Estimated by a model fitted to DFT

V2AlC (0001)/CaTiO3 (100) by surrogate r²SCAN+rVV10 (remark: this method failed a lab check: work of separation) → W_sep 2.59 J/m2
Fd-3m YRh2(110) on Fm-3m Au(111) by surrogate r²SCAN+rVV10 → W_sep 3.28 J/m2
Ni (111)/MnPd (001) by surrogate r²SCAN+rVV10 → W_sep 4.16 J/m2
WB2 (0001)/LuMg (111) by surrogate r²SCAN+rVV10 → W_sep 3.78 J/m2
Cu2SiSe3 (010)/AlF3 (10-14) by surrogate r²SCAN+rVV10 → W_sep 0.64 J/m2
YMg (100)/CuMnAs (001) by surrogate r²SCAN+rVV10 → W_sep 3 J/m2
FeAl3Si2 (001)/BaCeO3 (010) by surrogate r²SCAN+rVV10 (remark: this method failed a lab check: work of separation) → W_sep 2.4 J/m2
Pt3Si (10-1)/LaScO3 (001) by surrogate r²SCAN+rVV10 (remark: this method failed a lab check: work of separation) → W_sep 1.76 J/m2
KLaO2 (0001)/Th3N4 (0001) by surrogate r²SCAN+rVV10 → W_sep 0.27 J/m2
Fm-3m YPo(100) on P63/mcm Nb5N6(10-10) by surrogate r²SCAN+rVV10 → W_sep 2.69 J/m2
Al (100)/NbAs2 (20-1) by surrogate r²SCAN+rVV10 → W_sep 1.9 J/m2
Rh(001) on NaF(110) (rock salt structure) by surrogate r²SCAN+rVV10 (remark: this method failed a lab check: a work of adhesion's change between two substrates) → W_sep 0.74 J/m2